Neural-network predictions for real and hypothetical materials:

## SrZnF4 (Cmc21)
ML-r2SCAN+rVV10 results
remark: without LO-TO splitting
highest zone-center phonon frequency: 498 cm-1

## PrMnO4 (P21/c)
ML-r2SCAN+rVV10 results
mean electron effective mass: 3.3 m_e

## monoclinic Ca7 Fe4 O21 Pd1 (C2/m)
ML-r2SCAN meta-GGA results
shear modulus: 68 GPa

## trigonal Li3 Pt2 Zn4 (P-3m1)
ML-r2SCAN+rVV10 results
predicted band gap: 0.00 eV

## rhombohedral Ga1 In1 P2 (R3m), O-for-P substitution (O(P))
ML-r2SCAN with HSE06 band edges results
remark: further charges may be stable
transition level above valence band (+1/0): 1.18 eV

## MgSe (Fm-3m), neutral Se vacancy, Se-rich
ML-r2SCAN meta-GGA results
formation energy: 4.34 eV

## interface between AuSi3 and Al2O3
ML-r2SCAN meta-GGA results
remark: a learned potential made the glass
unrelaxed work of separation: 1.68 J/m²

## Na3Ca10V6Fe3O30 (P-1)
ML-r2SCAN+U results
remark: without LO-TO splitting
highest zone-center phonon frequency: 874 cm-1

## 2L-NiAsS
ML-r2SCAN+rVV10 results
remark: this method failed a lab check
work of separation: 0.495 J/m²

## rhombohedral Be1 Cd1 S2 (R3m)
ML-r2SCAN+rVV10 results
remark: without LO-TO splitting
highest zone-center phonon frequency: 543 cm-1

## a-SiZrOxNy (Si:Zr = 88:12, O:N = 41:59)
ML-r2SCAN with HSE06's shift results
remark: a learned potential made the glass; this method failed a lab check
predicted Tauc gap: 3.74 eV

## orthorhombic Ca2 In3 (Fdd2)
ML-r2SCAN meta-GGA results
plasma frequency: 3.23 eV